These calculated values have been blurred a little, so none is exact.

Approximate HSE06 | substitutional As on the N site at the In<sub>0.25</sub>Ga<sub>0.75</sub>N/GaN(0001) interface (2.85×10¹⁴ per cm²) | segregation energy (from the interior of GaN) | -0.39 eV
Going by approximate r²SCAN, the segregation energy (from the interior of Si0.5Ge0.5) for As in place of Ge or Si at the interface of Si0.5Ge0.5 on Si(001) (1.69×10¹⁴ per cm²) (remark: the alloy is an ordered stand-in) should be about -0.11 eV.
At the approximate r²SCAN level, the segregation energy (from the interior of AlN) for Fe replacing Al or Ga at the interface of AlN grown on GaN(0001) (2.85×10¹⁴ per cm²) is 0.03 eV.
Entry for Fe replacing Al or In at the interface of In<sub>0.5</sub>Al<sub>0.5</sub>As grown on InP(001) (1.43×10¹⁴ per cm²): approximate r²SCAN segregation energy (from the interior of In0.5Al0.5As) = about -0.2 eV.
Turning to substitutional S on Ge or Si sites at the Ge/Si(110) interface (1.59×10¹⁴ per cm²), the approximate HSE06 segregation energy (from the interior of Ge) amounts to about -0.05 eV.
Method: approximate HSE06; property: segregation energy (from the interior of In0.5Ga0.5As); structure: an interfacial Ge impurity occupying the Al, Ga or In site in the In<sub>0.5</sub>Al<sub>0.5</sub>As-on-In<sub>0.5</sub>Ga<sub>0.5</sub>As(001) heterostructure (1.44×10¹⁴ per cm²); value: about -0.04 eV.
The segregation energy (from the interior of GaN) for substitutional Se on the N site at the In<sub>0.25</sub>Ga<sub>0.75</sub>N/GaN(0001) interface (2.85×10¹⁴ per cm²), according to approximate r²SCAN, is about -0.54 eV.
Modelling substitutional P on the As site at the AlAs/GaAs(001) interface (0.78×10¹⁴ per cm²) with approximate r²SCAN, one finds that the segregation energy (from the interior of GaAs) is -0.08 eV.
Note on an interfacial Be_Ge or Be_Si defect in the Si<sub>0.5</sub>Ge<sub>0.5</sub>/Si(001) heterostructure (0.84×10¹⁴ per cm²) (remark: the alloy is an ordered stand-in): segregation energy (from the interior of Si0.5Ge0.5) with approximate r²SCAN is 0.1 eV.
